ML-RPBE predicts that GaNZr3(130) surface (Cmcm, #63) has a chlorine adsorption energy calculated with the RPBE functional of -2.6 eV.
ML-r²SCAN gives SSiTe(0001) surface (P3_221, #154) (from the bulk band edges) an ionisation energy of 5.7 eV.